Surrogate-model predictions

- HfO2 (space group Pca21), Ti on Hf's site next to W on Hf's site: surrogate HSE06 (remark: shallow levels aren't counted) +3/+2 ionization level above the VBM 0.25 eV